Within ML-r²SCAN, the Al3Cu/ZrO2 interface (remark: a learned potential made the glass) is found to have a unrelaxed work of separation of 2.0 J/m². Within ML-r2SCAN+rVV10 with HSE06 band edges, trirutile Bi2MgO6(110) with a cubic Ir(110) overlayer (remark: this method failed a lab check) is found to have an electron barrier of -0.9 eV. Within ML-r2SCAN+rVV10, Pmmn Cu3Al(001) on Fm-3m Be2C(111) (remark: this method failed a lab check) is found to have a work of separation of 1.2 J/m². Within ML-r²SCAN, Mg8CuGa2 (space group C2/m, No. 12) is found to have a formation energy of -0.1 eV per atom. the (013) LuTa3O9 surface (space group Pnma, No. 62) was studied in ML-r²SCAN, where its surface energy equals 1.1 J/m². Within ML-HSE06 + spin-orbit coupling, Si0.75Ge0.25/Si0.4375Ge0.5625 on Ge(110) (remark: this method failed a lab check) is found to have a hole barrier from the first layer into the second of -0.2 eV. the (11-20) ordered W0.5Mo0.5O3 surface (space group P3, No. 143) was studied in ML-r2SCAN+U, where its surface energy equals 0.7 J/m². Within ML-r²SCAN, the (11-3) surface of LiZn2BO4 (space group Pc) is found to have an ionization energy of 6.0 eV. Within ML-r²SCAN, the (101) surface of Sr3Ga2As4 (space group C2/c) (from the bulk band edges) is found to have an ionization energy of 3.6 eV. Within ML-r2SCAN+rVV10, Pb(111)/MoO2(010) (remark: this method failed a lab check) is found to have a work of separation of 0.5 J/m². Within an ML model of the study of a defect (r2SCAN, against HSE06's band edges), the Cu_Sn defect in Ti3SnO8 (space group Immm, No. 71) (remark: further charges may be stable) is found to have a defect's formation energy in mid-gap, under the growth that favours it of 0.9 eV. the β-Al0.75In0.5Ga0.75O3/β-Al0.75Ga1.25O3 heterojunction (substrate: β-AlIn0.25Ga0.75O3(001)) was studied in an ML model of a dielectric-dependent hybrid + spin-orbit coupling (remark: this method failed a lab check), where its electron barrier from the first layer into the second equals 0.6 eV. Within ML-r2SCAN+rVV10, La4FeAs2Pd2 (space group Pmc21, No. 26) is found to have a plasma frequency of 1.5 eV. Hf6CoTe2 (space group P-62m, No. 189) was studied in ML-r2SCAN+D4, where its shear modulus equals 73 GPa. the (001) Ni2FeO2(BO3) ludwigite surface (from the bulk band edges) was studied in ML-HSE06, where its ionization energy equals 6.4 eV. amorphous Ga2O3-SnO2-In2O3-ZnO (molar ratio 21.7:39.2:18.2:21) was studied in ML-r2SCAN+rVV10 (remark: a learned potential made the glass), where its formation energy equals -1.8 eV/atom.